Estimated by a model fitted to DFT

With ML-estimated r2SCAN+rVV10, we obtain for the AlInN<sub>2</sub>(110) [wurtzite (10-10)]/rhombohedral MoS<sub>2</sub>(0001) interface a W<sub>sep</sub> of 0.66 J/m2.
Calculations on the Cr<sub>3</sub>C<sub>2</sub>(001)/CdF<sub>2</sub>(110) interface with ML-estimated r2SCAN+rVV10 (remark: this method failed a lab check: work of separation) yield a W<sub>sep</sub> of 1.87 J/m2.
With ML-estimated r2SCAN+rVV10, we obtain for the TaC(100)/TiIr<sub>3</sub>(110) interface a W<sub>sep</sub> of 3.57 J/m2.
With ML-estimated r2SCAN+rVV10, we obtain for the LaCu<sub>2</sub>(0001)/PbSe(111) interface (remark: this method failed a lab check: work of separation) a W<sub>sep</sub> of 1.73 J/m2.
Calculations on the BaMoO<sub>3</sub>(110)/InGaO<sub>3</sub>(0001) interface with ML-estimated r2SCAN+rVV10 (remark: this method failed a lab check: work of separation) yield a W<sub>sep</sub> of 2.06 J/m2.
With ML-estimated r2SCAN+rVV10, we obtain for scheelite-type HfGeO<sub>4</sub>(001) covered by Cd(0001) (remark: this method failed a lab check: a work of adhesion's change between two substrates) a W<sub>sep</sub> of 0.5 J/m2.
Calculations on the SrMg(110)/SrBiO<sub>3</sub>(011) interface with ML-estimated r2SCAN+rVV10 (remark: this method failed a lab check: work of separation) yield a W<sub>sep</sub> of 3.64 J/m2.
Calculations on the NbTe<sub>2</sub>(20-1)/ZrSe<sub>2</sub>(0001) interface with ML-estimated r2SCAN+rVV10 (remark: this method failed a lab check: work of separation) yield a W<sub>sep</sub> of 0.35 J/m2.